Co$_{5}$Ni$_{3}$ [Pm$\bar{3}$m, No. 221] by ML-r2SCAN -> hydrostatic bulk modulus 213 GPa